Machine-learning estimates, not calculations

We ran ML-predicted r²SCAN+rVV10 on the Au(001)/orthorhombic perovskite-type NaTaO3(001) interface (remark: this method failed a lab check: a work of adhesion's change between two substrates) and found that its interfacial cleavage energy is 0.7 J m⁻².
We ran ML-predicted r²SCAN+rVV10 on P6222 TaGe2(0001) on P63mc CdSe(0001)A (remark: this method failed a lab check: work of separation) and found that its work of separation (WoS) is 1.1 J m⁻².